## Be2B7N7Se2 (P3, trigonal)
ML-DFT-r2SCAN results
net magnetization: 0.00 μ_B/atom

## RbLi3Te2 (I-4m2, tetragonal)
ML-DFT-r2SCAN results
net magnetization: 0.00 μ_B/atom